Rough figures, taken from calculations and perturbed at random.

Estimated change in electron barrier height (ΔΦB,n) for B for Si in plane 3 (site 1, with 4 Si as neighbours) at a contact of amorphous Ti0.62(Si,Ge)0.38 on Si0.5Ge0.5, sample 3 (approximate r2SCAN (VASP, relaxed)): 0.31 eV.
For the (0/2-) charge transition level above the VBM of Zr on the La site adjacent to Ge on the La site in hexagonal lanthanum sesquioxide (remark: Ge_La–Zr_La(0) has rearranged away from the named sites; the host may rearrange around Ge_La–Zr_La(0)), approximate HSE06 yields 4.6 eV.
System: O in Ru at 400 K; functional: approximate r²SCAN; intergranular segregation free energy: about -1.38 eV.
When F on O's site next to a vacancy of Si in alpha-quartz SiO2 (P3221) is treated with approximate PBE0, the (0/1-) charge transition level above the VBM is about 4.04 eV.
For Ga in place of Ge or Si at the interface of Si0.5Ge0.5 on Ge(001) (1.55×10¹⁴ per cm²) (remark: the alloy is an ordered stand-in), the approximate HSE06 E(solute at interface) − E(solute in bulk Si₀.₅Ge₀.₅) is about -0.2 eV.
